Estimates, from a fitted model

For each compound: ML-estimated band gap [eV]; ML-estimated formation enthalpy [eV/atom]; ML-estimated bulk modulus [GPa]; ML-estimated total thermal conductivity [W/(m K)]; ML-estimated volume per atom [Å³]
Ba4Sn3Br2O9 is 3.18, -2.5, 80, 2.36, 18.11
Tb3FeHoSe7 is 0.81, -1.8, 66, 0.82, 23.6
Cu0.98Co0.02GeF6 is 4.09, -2.4, 25, 3.12, 12.25
monoclinic CoMo2N2O2 (C2/m) is 0.87, -1.0, 210, 9.0, 10.58
Nb2Si0.85Ge0.15Te4 is 0.31, -0.58, 51, 1.38, 26.0
Ce3TiIn3O11 is 2.97, -3.0, 160, 1.98, 13.56
YWN3 is 2.02, -1.1, 90, 7.4, 14.26
Sr0.2Mg0.8O is 6.28, -3.1, 130, 6.4, 11.08
Cu2ZnSnS2.34Se1.66 is 1.29, -0.54, 66, 2.94, 21.2
Cd3Ga16Te6As12Se3 is 1.28, -0.47, 58, 2.71, 25.0
NaIn2AgSe4 is 1.52, -0.69, 37, 0.97, 27.7
CuGa0.8Cr0.2O2 is 2.72, -1.6, 170, 3.72, 11.28
Li0.92Ni0.2Co1.87S4 is 0.45, -0.67, 90, 4.29, 15.91
BaScAgI3 is 1.48, -1.3, 24, 0.55, 34.4
SmSc0.7La0.3O3 is 5.41, -3.9, 160, 2.02, 13.63
Cu0.05Ni0.95C2N2 is 2.15, 0.29, 33, 5.7, 15.22